Surrogate-model predictions

ThNi2(0001)/hexagonal Co(0001) stack / ML-predicted r2SCAN+rVV10 / interface separation energy 4.05 J m-2
CrN(100)/ThOSe(001) stack / ML-predicted r2SCAN+rVV10 / interface separation energy 0.67 J m-2
Nb(110)/LiF(100) stack / ML-predicted r2SCAN+rVV10 (remark: this method failed a lab check: work of separation) / interface separation energy 0.48 J m-2
Si2CN4(100)/Ca4Bi2O(001) stack / ML-predicted r2SCAN+rVV10 / interface separation energy 0.94 J m-2
SrMg(100)/FeAl3Si2(001) stack / ML-predicted r2SCAN+rVV10 / interface separation energy 2.56 J m-2
SrRuO3(100)/PtO2(100) stack / ML-predicted r2SCAN+rVV10 (remark: this method failed a lab check: work of separation) / interface separation energy 2.52 J m-2
Dy(0001)/cubic ZrO2(110) stack / ML-predicted r2SCAN+rVV10 (remark: this method failed a lab check: work of separation) / interface separation energy 2.13 J m-2
YZn(110)/CuBSe2(101) stack / ML-predicted r2SCAN+rVV10 (remark: this method failed a lab check: work of separation) / interface separation energy 2.07 J m-2
Mo3Ga(110)/Zn(0001) stack / ML-predicted r2SCAN+rVV10 / interface separation energy 3.89 J m-2
Rh(111) on a WC-terminated W2C(110) (ζ-Fe2N structure) substrate / ML-predicted r2SCAN+rVV10 (remark: this method has passed no lab check, and failed one on pairs that react) / work of interfacial separation per unit area 4.78 J m-2
Ca(001) on a NaTaO3(120) (orthorhombic perovskite structure) substrate / ML-predicted r2SCAN+rVV10 (remark: this method failed a lab check: a work of adhesion's change between two substrates) / work of interfacial separation per unit area 1.29 J m-2
I-42m Ag2ZnSnS4(001) on Cmce Bi2TeO6(010) / ML-predicted r2SCAN+rVV10 / interface separation energy 0.65 J m-2
MoB(001)/CaPtO3(011) stack / ML-predicted r2SCAN+rVV10 (remark: this method failed a lab check: work of separation) / interface separation energy 2.96 J m-2
Fm-3m Pb(100) on Fm-3m Na2Te(110) / ML-predicted r2SCAN+rVV10 (remark: this method failed a lab check: work of separation) / interface separation energy 0.42 J m-2
Ir(111)/Na4OI2(001) stack / ML-predicted r2SCAN+rVV10 (remark: this method failed a lab check: work of separation) / interface separation energy 0.64 J m-2
Li3Sb(100)/ZnSb2O6(100) stack / ML-predicted r2SCAN+rVV10 / interface separation energy 1.96 J m-2
Zr5Al3C(10-10)/BaTe2(112) stack / ML-predicted r2SCAN+rVV10 (remark: this method failed a lab check: work of separation) / interface separation energy 1.77 J m-2
Al(110)/Cr3C2(100) stack / ML-predicted r2SCAN+rVV10 / interface separation energy 4.04 J m-2
PaN(111)/ZnSiO3(100) stack / ML-predicted r2SCAN+rVV10 (remark: this method failed a lab check: work of separation) / interface separation energy 2.4 J m-2
K2PdCl4(001)/NaF(100) stack / ML-predicted r2SCAN+rVV10 / interface separation energy 0.23 J m-2
InBi(001)/IrO2(110) stack / ML-predicted r2SCAN+rVV10 / interface separation energy 1.83 J m-2
GdTaO4(001)/BaSb2O6(10-12) stack / ML-predicted r2SCAN+rVV10 / interface separation energy 1.59 J m-2
AuSn4(110)/monoclinic ZrO2(11-1) stack / ML-predicted r2SCAN+rVV10 (remark: this method failed a lab check: work of separation) / interface separation energy 0.59 J m-2
Y2C(0001)/TaTe2(20-1) stack / ML-predicted r2SCAN+rVV10 / interface separation energy 2.41 J m-2
Ni(111)/SnO2(110) stack / ML-predicted r2SCAN+rVV10 (remark: this method failed a lab check: work of separation) / interface separation energy 1.72 J m-2
Pm-3m ZrRu(110) on P63mc CdS(11-20) / ML-predicted r2SCAN+rVV10 (remark: this method failed a lab check: work of separation) / interface separation energy 2.28 J m-2
Na(110) on HfSi(111) (FeB structure) / ML-predicted r2SCAN+rVV10 (remark: this method has passed no lab check, and failed one on pairs that react) / work of interfacial separation per unit area 1.12 J m-2
Pm-3m HfRu(111) on P4/mbm V3B2(110) / ML-predicted r2SCAN+rVV10 / interface separation energy 5.19 J m-2
Ti2GaC(0001)/Ge4As2Te7(0001) stack / ML-predicted r2SCAN+rVV10 (remark: this method failed a lab check: work of separation) / interface separation energy 2.59 J m-2
Sc5Ge3(0001)/La4O4Se3(100) stack / ML-predicted r2SCAN+rVV10 (remark: this method failed a lab check: work of separation) / interface separation energy 1.91 J m-2
Pd7Se4(010)/trigonal SiO2(10-10) stack / ML-predicted r2SCAN+rVV10 (remark: this method failed a lab check: work of separation) / interface separation energy 1.61 J m-2
Cu(111) on a SnO2-terminated BaSnO3(001) (cubic perovskite structure) substrate / ML-predicted r2SCAN+rVV10 (remark: this method failed a lab check: a work of adhesion's change between two substrates) / work of interfacial separation per unit area 1.54 J m-2